Q: What does ML-HSE06 give for In(NO3)2(OH)·3H2O in No. 2?
A: The predicted electronic band gap is 5.49 eV.

Task: estimate the ML-HSE06 result for NdScTe6 in No. 99 (remark: 4f levels left out).
Answer: predicted electronic band gap 0.00 eV

Q: What does ML-HSE06 give for MnGaIO6 in P-31c?
A: The predicted electronic band gap is 2.88 eV.

Task: estimate the ML-HSE06 result for AtK2S4Sb in No. 34.
Answer: predicted electronic band gap 2.24 eV

Task: estimate the ML-HSE06 result for Au4BiCrZn2 in No. 129.
Answer: predicted electronic band gap 0.00 eV

Q: What does ML-GW (G0W0 from HSE06) give for Cu2In4S6Te in No. 5?
A: The predicted electronic band gap is 1.27 eV.

Task: estimate the ML-HSE06+D3 result for Bi15O16Sr in No. 8.
Answer: predicted electronic band gap 0.00 eV

Task: estimate the ML model of an optimally tuned hybrid with spin-orbit coupling result for GaKTe2 in No. 140.
Answer: predicted electronic band gap 1.66 eV

Q: What does ML-HSE06 give for AlFe2HfO12Sr4 in No. 139?
A: The predicted electronic band gap is 0.00 eV.

Task: estimate the ML-HSE06 result for CrRbSe2 in No. 72.
Answer: predicted electronic band gap 1.80 eV

Q: What does ML-HSE06 give for Al2GeN2O2 in No. 91?
A: The predicted electronic band gap is 4.69 eV.

Q: What does ML-QSGW give for AuNa6S4Tl in No. 15?
A: The predicted electronic band gap is 3.83 eV.

Task: estimate the ML-HSE06 result for LiRb3Te6Th2 in No. 13.
Answer: predicted electronic band gap 2.30 eV

Task: estimate the ML-HSE06 result for LaPd4Sn12Sr3 in No. 38.
Answer: predicted electronic band gap 0.00 eV

Task: estimate the ML-HSE06 result for Cs4B6Ge5Sb6 in F23.
Answer: predicted electronic band gap 1.67 eV

Task: estimate the ML-HSE06 result for Rb3Li2In4Cu4F26 in C2/c.
Answer: predicted electronic band gap 2.93 eV

Task: estimate the ML-HSE06 result for Ta5Zn5Se16 in Amm2.
Answer: predicted electronic band gap 0.04 eV

Q: What does ML-HSE06 give for Ga3LaTe6 in No. 130?
A: The predicted electronic band gap is 1.22 eV.

Task: estimate the ML-HSE06 result for Ag16AlCd8Sn7Te32 in No. 121.
Answer: predicted electronic band gap 0.00 eV

Task: estimate the ML-HSE06 result for I8K3Na3Sn in No. 166.
Answer: predicted electronic band gap 3.49 eV

Q: What does ML-HSE06 give for Sc5Al3O12 in P63/mmc?
A: The predicted electronic band gap is 5.03 eV.

Task: estimate the ML-HSE06 result for Pr3IrMg4 in R3m (remark: 4f levels left out).
Answer: predicted electronic band gap 0.00 eV

Q: What does ML-G0W0 with spin-orbit coupling give for Al4As4MgTe in No. 4?
A: The predicted electronic band gap is 2.78 eV.

Q: What does ML-HSE06 give for Au3DyFe4O12 in No. 204 (remark: 4f levels left out)?
A: The predicted electronic band gap is 2.85 eV.